# Approximate values from a learned model for materials that may not exist

Calculations on GaCs3Se3 in C2/m with ML-r2SCAN+rVV10 and r2SCAN yield a polaron-renormalized electron effective mass of 0.6 m_0.